formula & functional & remark & Young modulus [GPa] \\
\hline
amorphous Sc62Al24Zr14 oxynitride with 6% N & ML-r2SCAN+rVV10 & a learned potential made the glass & 142 \\